Formula & Functional & Remark & CBO (second layer relative to the first layer) [eV] \\
\hline
Ca$_{0.5}$Pb$_{0.5}$HfO$_{3}$/PbTiO$_{3}$ (substrate: SrTiO$_{3}$(001)) & an ML model of a dielectric-dependent hybrid+SOC & this method failed a lab check & -2.0 \\
PbZr$_{0.25}$Ge$_{0.75}$O$_{3}$/K$_{0.5}$Ag$_{0.5}$Nb$_{0.75}$Sb$_{0.25}$O$_{3}$ (substrate: K$_{0.5}$Ag$_{0.5}$TaO$_{3}$(001)) & an ML model of a dielectric-dependent hybrid+SOC & this method failed a lab check & -0.8 \\
Y$_{0.5}$Bi$_{0.5}$Al$_{0.5}$Lu$_{0.5}$O$_{3}$/La$_{0.5}$Bi$_{0.5}$ScO$_{3}$ (substrate: PbSnO$_{3}$(001)) & an ML model of a dielectric-dependent hybrid+SOC & this method failed a lab check & -0.3 \\
Ba0.5Pb0.5TiO3/SrZrO3 on Ba0.5Pb0.5TiO3(001) & an ML model of a dielectric-dependent hybrid+SOC & this method failed a lab check & 2.0 \\
BaSn$_{0.5}$Ti$_{0.5}$O$_{3}$/BiScO$_{3}$ (substrate: AgTaO$_{3}$(001)) & an ML model of a dielectric-dependent hybrid+SOC & this method failed a lab check & -0.3 \\
SrHf$_{0.25}$Sn$_{0.75}$O$_{3}$/AgNbO$_{3}$ (substrate: LaScO$_{3}$(001)) & an ML model of a dielectric-dependent hybrid+SOC & this method failed a lab check & -1.7 \\
β-Al$_{0.75}$In$_{0.25}$GaO$_{3}$/β-(Al$_{0.25}$Ga$_{0.75}$)$_{2}$O$_{3}$ (substrate: β-Al$_{1.25}$Ga$_{0.75}$O$_{3}$(010)) & an ML model of a dielectric-dependent hybrid+SOC & this method failed a lab check & 0.0 \\
β-Al0.5Ga1.5O3/β-Al1.25Ga0.75O3 on β-Ga2O3(001) & an ML model of a dielectric-dependent hybrid+SOC & this method failed a lab check & 0.7 \\